This document contains no calculations or measurements, only machine-learned estimates of what each named method would give. Some random noise has been added.

The ML-estimated r2SCAN meta-GGA bulk-to-interface transfer energy (dopant energy at the best interface site minus that in the semiconductor) for P occupying one Si site placed at the Ir-on-Si(110) interface (remark: an idealized interface) is -1.0 eV.
The ML-estimated r2SCAN+rVV10 relaxed work of separation (cost per unit area of detaching the film, with the impurity on the more favourable face) for monazite-structured LaPO<sub>4</sub>(010) covered first with 0.40 ML of Al and then with Rh(111) (remark: this method failed a lab check: a work of adhesion's change between two substrates) is 0.90 J/m2.
We report the ML-estimated HSE06 hybrid DFT binding energy of the complex (energy cost of separating the pair) for neutral defects for the Co–Cu complex ($\mathrm{Co_{Ge}}$–$\mathrm{Cu_{Ge}}$) in diamond-cubic Ge as about 0.2 eV.
Turning to S on Si's site next to W on Si's site in diamond cubic Si (Fd-3m), the ML-estimated HSE06 hybrid DFT binding energy (positive if they attract) (between neutral defects) amounts to 2.0 eV.
For reference, the ML-estimated HSE06 hybrid DFT E_bind (positive = bound) for neutral defects for the F–Co complex (Fᵢ–Co_C) in carbon (C) (Fd3̄m) is 2.7 eV.
Result for Mn on Ge's site next to Pt on Ge's site in zinc-blende SiGe (F-43m, an ordered alloy), ML-estimated HSE06 hybrid DFT level, binding energy for neutral pair from neutral constituents (> 0 is attractive): 0.4 eV.
Evaluating the solute segregation energy (energy with the dopant at its preferred interface site less that with it in the semiconductor) for interstitial vanadium at the buried interface of alpha-FeSi<sub>2</sub>-covered Si(100) (remark: an idealized interface) with ML-estimated r2SCAN meta-GGA gives about -1.9 eV.
Applied to Mg substituting for Si at the interface of Y<sub>5</sub>Ge<sub>3</sub> on Si(100) (remark: an idealized interface), ML-estimated r2SCAN meta-GGA gives the interface segregation energy (referenced to the dopant inside the semiconductor, negative if the best interface site attracts it) as -3.1 eV.
For a system consisting of one Al atom in place of a host Ge atom at the interface between Ni<sub>3</sub>Ge and Ge(111) (remark: an idealized interface), the ML-estimated r2SCAN meta-GGA segregation energy (dopant energy at the best interface site minus that inside the semiconductor) is -1.13 eV.
Going by ML-estimated HSE06 hybrid DFT, the binding energy Eb (energy released on pairing) for neutral defects for a Nb interstitial defect next to Sb on the O site in tetragonal strontium titanium oxide should be about 3.0 eV.
Next is an interface between NiSi and SiGe(100) containing Pd at an interstitial site (remark: an idealized interface), where ML-estimated r2SCAN meta-GGA puts the interface segregation energy (lowest-energy interface site minus semiconductor bulk site) at -1.7 eV.
Q: What is the ML-estimated HSE06 hybrid DFT pairing energy (neutral defects, energy cost of separating the pair) for Ni on the Ge site neighboring Ba on the Ge site in zinc-blende Si0.5Ge0.5 (modeled as an ordered alloy)? A: 1.2 eV.
According to ML-estimated HSE06 hybrid DFT, the association energy for neutral defects (positive if bound) for the N-O pair (N(O)–O(i)) in monoclinic InGaZnO4 (P2/m, ordered alloy phase) equals 1.2 eV.
Within ML-estimated r2SCAN+rVV10, the relaxed work of separation (impurity left on the energetically preferred surface) for AgMg(110) on wurtzite-structured GaN(10-10) with O at 1 monolayer coverage where the two meet (remark: this method failed its lab check) comes to 0.6 J/m2.
